Predictions of a model fitted to DFT for materials that may not exist (not calculations).

Q: What does ML-r2SCAN+rVV10 give for a neutral vacant Ba site in FeBa5N5 in C2/m (Ba-rich)?
A: The formation energy is 2.8 eV.

Task: estimate the ML-r2SCAN meta-GGA result for a neutral vacant Si site in Al2CoSi2O7F2 in Pnma (Si-rich).
Answer: formation energy 13.0 eV

Task: estimate the ML-r2SCAN meta-GGA result for a neutral vacant Fe site in AlCo4Fe2Ge in P4/mmm (Fe-rich).
Answer: formation energy 1.8 eV

Task: estimate the ML-r2SCAN meta-GGA result for a neutral vacant Zn site in Zn2PtHf4 in I4/mmm (Zn-rich).
Answer: formation energy 1.9 eV

Task: estimate the ML-r2SCAN meta-GGA result for a neutral vacant Sc site in Sn2Sc in Cmcm (Sc-rich).
Answer: formation energy 2.7 eV

Q: What does ML-r2SCAN meta-GGA give for a neutral W vacancy in WCu3 in P63/mmc (W-rich)?
A: The formation energy is 1.3 eV.

Task: estimate the ML-r2SCAN meta-GGA result for a neutral vacant N site in scandium(III) nitride in Fm-3m (N-rich).
Answer: formation energy 3.2 eV

Q: What does ML-r2SCAN meta-GGA give for a neutral vacant Pt site in Zn2PtCo in Fm-3m (Pt-rich)?
A: The formation energy is 1.7 eV.

Task: estimate the ML-r2SCAN meta-GGA result for a neutral vacant Ag site in Ga8Ag9Rh in R-3m (Ag-rich).
Answer: formation energy 0.1 eV

Q: What does ML-r2SCAN meta-GGA give for a neutral vacant O site in C5H10N2O in Cc (O-rich)?
A: The formation energy is 3.4 eV.

Task: estimate the ML-r2SCAN+rVV10 result for a neutral vacant Ca site in Ca2CuN2 in I4/mmm (Ca-rich).
Answer: formation energy 5.2 eV

Q: What does ML-r2SCAN meta-GGA give for a neutral vacant Se site in LaTlSe2 in R-3m (Se-rich)?
A: The formation energy is 4.4 eV.

Task: estimate the ML-r2SCAN meta-GGA result for a neutral vacant Al site in Al8Hf9B12 in P-3m1 (Al-rich).
Answer: formation energy 0.4 eV

Task: estimate the ML-r2SCAN meta-GGA result for a neutral vacant O site in TiSr4O6 in R-3c (O-rich).
Answer: formation energy 6.5 eV

Task: estimate the ML-r2SCAN meta-GGA result for a neutral vacant N site in HTaN2 in P2/c (N-rich).
Answer: formation energy 1.7 eV

Task: estimate the ML-r2SCAN meta-GGA result for a neutral Ba vacancy in Ba3Ni2MgO9 in P-3m1 (Ba-rich).
Answer: formation energy 9.2 eV